ML estimates for real and hypothetical materials:

formula & space group & system & functional & remark & result \\
\hline
SbP5 & Cm & - & ML-r2SCAN+rVV10 & without LO-TO splitting & ω_max(Γ) 467 cm⁻¹ \\
gadolinium zinc oxide Gd₂Zn₂O₅ & Cc & - & ML-r²SCAN & - & estimated E_gap 2.55 eV \\
amorphous Si90Y6La4 oxynitride with 14% N & - & - & ML-r²SCAN & a learned potential made the glass & estimated bandgap with tail states 3.77 eV \\
TiAl on InGaAs2(001) & - & - & ML-r²SCAN & - & interfacial energy σ 0.28 J/m^2 \\
In (101)–Ta-terminated Ta₂AlC (0001) (211 MAX structure) interface & - & - & ML-r2SCAN+rVV10 & this method failed a lab check & reversible work per unit area to separate the interface into two free surfaces 3.16 J/m^2 \\
cesium manganese iridium hydride CsMnIrH₆ & P2₁2₁2₁ & manganese vacancy diffusion, path: the easiest & ML-r2SCAN on a learned potential's paths & - & migration barrier 1.21 eV \\
cubic LiAlSi (110) with a tetragonal La₂Pd₂O₅ (110) overlayer & - & - & ML-r2SCAN+rVV10 with HSE06 band edges & - & E_v(La₂Pd₂O₅) - E_v(LiAlSi) -1.94 eV \\
mercury selenide Hg₂Se & Cmcm & (010) face & ML-r²SCAN & - & E_surf 0.17 J/m^2 \\
cubic ZnSe (111)A with a SiC (110) (F4̄3m) overlayer & - & - & ML-r2SCAN+rVV10 with HSE06 band edges & - & E_v(SiC) - E_v(ZnSe) -0.22 eV \\
W-Cr-Al compound W₂CrAl & P6₃/mcm & - & ML-r²SCAN & - & estimated E_gap 0.00 eV \\
amorphous Sn56Ge20Si14Hf10 oxide & - & - & ML-r²SCAN & a learned potential made the glass & static k value 12.0 \\
vanadium scandium nitride VSc₁₇N₂₄ & Pm & - & ML-r²SCAN & - & rigidity modulus 108 GPa \\